Approximate values from a learned model for possibly hypothetical materials (not simulated directly):

formula	functional	remark	valence offset (film less substrate) [eV]
cubic ZnS(110) on a cubic SrTiO₃(110) substrate, lattice match 2	ML-r2SCAN+rVV10 with HSE06 band edges	-	1.73
orthorhombic CdP₂(100) on a kesterite-type Cu₂ZnSnS₄(001) substrate, lattice match 3	ML-r2SCAN+rVV10 with HSE06 band edges	-	-0.06
orthorhombic La₄O₄Se₃(110) on an orthorhombic antiperovskite Ca₃AsN(100) substrate	ML-r2SCAN+rVV10 with HSE06 band edges	-	-1.55
cubic CaO(100) on an orthorhombic Si₂N₂O(110) substrate	ML-r2SCAN+rVV10 with HSE06 band edges	-	-0.43
cubic SrZrO₃(110) on a rhombohedral B(101̄1) substrate	ML-r2SCAN+rVV10 with HSE06 band edges	-	-3.56
trigonal HfS₂(0001) on a monoclinic Y₂SiO₅(101̄) substrate	ML-r2SCAN+rVV10 with HSE06 band edges	-	1.17
I4/mmm Sr4P2O(001) on Fm-3m YN(100)	ML-r2SCAN+rVV10 with HSE06 band edges	-	0.07
cubic NaBr(110) on an orthorhombic SrV₂O₆(100) substrate	ML-r2SCAN+rVV10 with HSE06 band edges	-	2.95
cubic InP(110) on an orthorhombic BaNb₂O₆(021) substrate	ML-r2SCAN+rVV10 with HSE06 band edges	-	3.02
zircon-type ZrSiO₄(110) on a NaCl-type TbN(100) substrate	ML-r2SCAN+rVV10 with HSE06 band edges	4f levels left out	-4.43
cubic CaF₂(110) on a cubic SrTiO₃(100) substrate	ML-r2SCAN+rVV10 with HSE06 band edges	-	-2.92
tetragonal MgSiAs₂(110) on a trigonal SiO₂(011̄1) substrate	ML-r2SCAN+rVV10 with HSE06 band edges	-	3.75